Machine-learning estimates for materials that may not exist.

When a (114)-oriented tetragonal CsBrF surface in #139 (from the bulk band edges) is calculated with ML-r²SCAN+rVV10, the E$_{vac}$ − E$_{VBM}$ is 5.9 eV.

We ran ML-r2SCAN meta-GGA on a (11-1)-oriented monoclinic Sr$_{3}$CuRuO$_{6}$ surface in #15 (from the bulk band edges) and found that its E$_{vac}$ − E$_{VBM}$ is 2.5 eV.

When a (010)-oriented triclinic Pr$_{2}$Mo$_{4}$O$_{15}$ surface in #2 (from the bulk band edges) is calculated with ML-HSE06 hybrid DFT (remark: 4f levels left out), the E$_{vac}$ − E$_{VBM}$ is 8.9 eV.

When a (1-10)-oriented triclinic SrBi$_{6}$O$_{4}$(PO$_{4}$)$_{4}$ surface in #2 (from the bulk band edges) is calculated with ML-HSE06 hybrid DFT, the E$_{vac}$ − E$_{VBM}$ is 7.3 eV.

When a (211)-oriented tetragonal SnSe$_{2}$ surface in #122 (from the bulk band edges) is calculated with ML-r²SCAN+rVV10, the E$_{vac}$ − E$_{VBM}$ is 6.1 eV.

We ran ML-HSE06 hybrid DFT on a (100)-oriented triclinic Mg$_{2}$Nb$_{2}$O$_{7}$ surface in #2 (from the bulk band edges) and found that its E$_{vac}$ − E$_{VBM}$ is 8.6 eV.

We ran ML-r2SCAN meta-GGA on the (010) surface of CdBeS2 in Pna21 (from the bulk band edges) and found that its E$_{vac}$ − E$_{VBM}$ is 6.4 eV.

We ran ML-HSE06 hybrid DFT on a (103)-oriented tetragonal Hg$_{3}$ZnS$_{4}$ surface in #121 (from the bulk band edges) and found that its E$_{vac}$ − E$_{VBM}$ is 6.3 eV.